Cs4Na2Hf3Se9 (P21/m); ML-r2SCAN with spin–orbit coupling; conduction band spin splitting parameter α$_{c}$ 0.0000 eV Å
C$_{6}$Cs$_{3}$IrO$_{12}$ (No. 166); ML-r2SCAN with spin–orbit coupling; conduction band spin splitting parameter α$_{c}$ 0.0000 eV Å